Properties predicted by machine learning (not first-principles results).

crystal  symmetry  theory  predicted bandgap [eV]
NbPdSi (niobium palladium silicide)  P-62m  ML-BEEF-vdW  0.00
TlAg3Al4O12  Im-3  ML-r2SCAN  1.38